| Compound | Symmetry | Case | Method | Remark | (0/-1) thermodynamic transition level above the valence band edge [eV] |
|---|---|---|---|---|---|
| RbTaO3 | C2/m | V on Ta's site | ML-r2SCAN with HSE06 band edges | further charges may be stable | 2.91 |